A: LiMg0.5Cd0.5P has an ML-estimated band-gap energy of 1.94 eV.